Estimated by a model fitted to DFT

| Crystal | Functional | Remark | Result |
|---|---|---|---|
| F-43m YNiBi(100) on F-43m ScPtSb(100) | estimated r2SCAN+rVV10 | - | ideal work of separation (W_sep) 2.22 J/m2 |
| ZnPtF₆(011̄2)/InTaO₄(110) | estimated r2SCAN+rVV10 | - | ideal work of separation (W_sep) 0.72 J/m2 |
| Fm-3m TbTe(100) on P63/mmc Cd(10-10) | estimated r2SCAN+rVV10 | - | ideal work of separation (W_sep) 0.81 J/m2 |
| PdAs₂(110)/NaBr(100) | estimated r2SCAN+rVV10 | this method failed a lab check: work of separation | ideal work of separation (W_sep) 0.3 J/m2 |
| ScAl₃(100)/LaPt₂(100) | estimated r2SCAN+rVV10 | - | ideal work of separation (W_sep) 3.46 J/m2 |
| V₃Si(100)/AgScO₂(011̄2) | estimated r2SCAN+rVV10 | this method failed a lab check: work of separation | ideal work of separation (W_sep) 2.2 J/m2 |
| C2/c CaAl4O7(100) on P63/mmc CaIn2P2(0001) | estimated r2SCAN+rVV10 | - | ideal work of separation (W_sep) 0.85 J/m2 |
| I4/mcm Ir3Si(001) on P-31m PbSb2O6(10-12) | estimated r2SCAN+rVV10 | this method failed a lab check: work of separation | ideal work of separation (W_sep) 2.3 J/m2 |
| Fd-3m YRh2(110) on Pnma PtSi(101) | estimated r2SCAN+rVV10 | - | ideal work of separation (W_sep) 3.62 J/m2 |
| K(110)/RhSi(110) (FeSi structure) | estimated r2SCAN+rVV10 | this method has passed no lab check, and failed one on pairs that react | separation work 1.28 J/m2 |
| Pm-3m MgAg(100) on Fm-3m Mg2Si(110) | estimated r2SCAN+rVV10 | this method failed a lab check: work of separation | ideal work of separation (W_sep) 1.57 J/m2 |
| P63/mmc Co(10-10) on R-3m BaNiF6(11-20) | estimated r2SCAN+rVV10 | this method failed a lab check: work of separation | ideal work of separation (W_sep) 1.76 J/m2 |
| TiW(110) [bcc (110)]/TaP(001) | estimated r2SCAN+rVV10 | - | ideal work of separation (W_sep) 4.83 J/m2 |
| Ti₂GaC(0001)/KO(111) | estimated r2SCAN+rVV10 | this method failed a lab check: work of separation | ideal work of separation (W_sep) 0.48 J/m2 |
| ScPtSb(110)/Si(100) | estimated r2SCAN+rVV10 | - | ideal work of separation (W_sep) 2.15 J/m2 |
| R3m KNO3(11-20) on P-3m1 HfS2(0001) | estimated r2SCAN+rVV10 | - | ideal work of separation (W_sep) 0.25 J/m2 |